ML-r²SCAN+rVV10 predicts that the (0001) surface of Gd2Hf9C3N18 (space group R-3c) has a VBM depth below vacuum of 5.59 eV.